## Pa₆SnSb₂ [P-62m]
ML-r2SCAN results
elastic constant (C13): 81 GPa

## Y₅Ge₂Te₂ [Cmce]
ML-r²SCAN+rVV10 results
elastic constant (C13): 42 GPa

## Zr₂Ir₃Si₅ [Ibam]
ML-r2SCAN results
elastic constant (C13): 145 GPa

## Mg₃AgZn₂ [P4/mmm]
ML-r2SCAN results
elastic constant (C13): 58 GPa

## TiCu₅Li₂ [I4/mmm]
ML-r2SCAN results
elastic constant (C13): 83 GPa

## Ti₃Cr₂Mo₄HN₁₀ [P-3m1]
ML-r2SCAN results
elastic constant (C13): 143 GPa

## Sr₂GaBiSb [I-4m2]
ML-r²SCAN+rVV10 results
elastic constant (C13): 20 GPa

## Mg₂NiBi [Pnma]
ML-r²SCAN+rVV10 results
elastic constant (C13): 40 GPa

## Ti₂CN [R-3m]
ML-r2SCAN results
elastic constant (C13): 144 GPa

## Ba₃CaS₄ [P4/nmm]
ML-r²SCAN+rVV10 results
elastic constant (C13): 21 GPa

## AlHfVO6 [Pc]
ML-r2SCAN results
elastic constant (C13): 145 GPa

## MgHf₃Co₈ [P3m1]
ML-r2SCAN results
elastic constant (C13): 109 GPa